Estimates for ideal, clean interfaces

compound & functional & remark & W$_{sep}$ [J/m²] \\
\hline
I4/mmm Pt2Si(100) on Fd-3m ZnGa2O4(100) & surrogate r²SCAN+rVV10 & this method failed a lab check: work of separation & 1.7 \\
LaZn (110) [Pm$\bar{3}$m]/SrS (100) [Fm$\bar{3}$m] stack & surrogate r²SCAN+rVV10 & this method failed a lab check: work of separation & 0.8 \\
GaSb (100) [F$\bar{4}$3m]/BaH$_{2}$ (001) [Pnma] stack & surrogate r²SCAN+rVV10 & - & 0.9 \\
P63/mmc Mg(0001) on Cmc21 Zn2PN3(100) & surrogate r²SCAN+rVV10 & this method failed a lab check: work of separation & 1.3 \\
TiGe$_{2}$ (111) [Fddd]/La$_{2}$O$_{2}$S (01$\bar{1}$1) [P$\bar{3}$m1] stack & surrogate r²SCAN+rVV10 & this method failed a lab check: work of separation & 0.6 \\
InS (100) [Pnnm]/Cu$_{2}$CdSnS$_{4}$ (001) [I$\bar{4}$2m] stack & surrogate r²SCAN+rVV10 & - & 0.3 \\
Fm-3m K2SiF6(110) on Fd-3m Mg2GeO4(110) & surrogate r²SCAN+rVV10 & - & 1.3 \\
CuAu (110) [P4/mmm]/FeNi$_{3}$ (110) [Pm$\bar{3}$m] stack & surrogate r²SCAN+rVV10 & - & 3.3 \\
Fm-3m Pd(111) on P21/c Ca3WO6(10-1) & surrogate r²SCAN+rVV10 & this method failed a lab check: work of separation & 1.4 \\
Pm-3m Pd3Sn(111) on Pm-3m FeNi3(111) & surrogate r²SCAN+rVV10 & - & 3.4 \\
Fd-3m ScNi2(110) on P-6m2 LiPd(10-10) & surrogate r²SCAN+rVV10 & - & 3.7 \\
BaAu$_{2}$P$_{4}$ (001) [Fddd]/CaTiO$_{3}$ (001) [Pnma] stack & surrogate r²SCAN+rVV10 & - & 0.8 \\
Fm-3m Al(100) on Pm-3m ScAl3(100) & surrogate r²SCAN+rVV10 & - & 2.6 \\
Pb (001) on top of ZrSi$_{2}$ (001) (C49 type) & surrogate r²SCAN+rVV10 & this method has passed no lab check, and failed one on pairs that react & 1.2 \\
CdO (100) [Fm$\bar{3}$m]/FeP$_{2}$ (101) [Pnnm] stack & surrogate r²SCAN+rVV10 & - & 1.7 \\
Fddd TiGe2(010) on I41md NbAs(001) & surrogate r²SCAN+rVV10 & - & 3.6 \\